# Learned estimates of DFT results for known or invented materials (not simulated directly)

ML-r²SCAN run on hexagonal ScLa₂Ag₆ (No. 191) finished: DOS at the Fermi level = 0.80 per eV per atom
ML-r²SCAN run on orthorhombic Hf₄Ni₃Rh (No. 25) finished: (ρλ)_max (worst transport axis) = 20.6 ×10⁻¹⁶ Ω m²